# Properties predicted by machine learning for possibly hypothetical materials (not calculations)

Task: estimate the ML-r2SCAN result for the (102) surface of BaPdSc2O6 (I4/mmm).
Answer: surface energy σ 1.22 J/m2